Q: What does ML-DFT-r2SCAN give for rhombohedral CaHf2Pd4Zn (No. 166)?
A: The DOS(EF) is 0.55 per eV per atom.

Q: What does ML-DFT-r2SCAN give for orthorhombic HfN6Sr7 (No. 60)?
A: The spacing of the two lowest CBs is 0.6 eV.

Q: What does ML-DFT-r2SCAN give for triclinic Au3In12Sc2Sr (No. 2)?
A: The reflectivity (650 nm) is 70 %.

Q: What does ML-r²SCAN, against HSE06's band edges give for an interstitial hydrogen atom in orthorhombic AsMgPSi (No. 24)?
A: The distance of the deepest charge transition level from the closer band edge is 0.6 eV.

Q: What does ML-DFT-r2SCAN give for tetragonal Bi5Fe10Hf (No. 97)?
A: The avg. Im ε_inter for λ from 800 to 2500 nm is 41.

Task: estimate the ML-DFT-r2SCAN result for tetragonal BiPdRh (No. 129).
Answer: width of the hyperbolic frequency range 0.00 eV

Task: estimate the ML-r²SCAN+rVV10 result for orthorhombic BaCuSTe2Y (No. 33).
Answer: phonon free energy Fph(298 K) -47 meV atom⁻¹

Q: What does ML-r²SCAN+rVV10 give for monoclinic CuRuTe4 (No. 10)?
A: The Fermi-level density of states is 0.44 per eV per atom.

Q: What does ML-r²SCAN shifted to the HSE06 gap give for rhombohedral AlH6K3O6 (No. 167)?
A: The Δn(λ → ∞) is 0.011.

Q: What does ML-DFT-r2SCAN give for tetragonal Ag2PdZr (No. 139)?
A: The lowest plasma frequency ωp is 3.0 eV.

Q: What does ML-DFT-r2SCAN give for tetragonal GdNaOs3Si3 (No. 129)?
A: The Young modulus is 133 GPa.

Task: estimate the ML-DFT-r2SCAN result for orthorhombic B2C6GeI15 (No. 59).
Answer: cohesive energy of the solid 3.3 eV/atom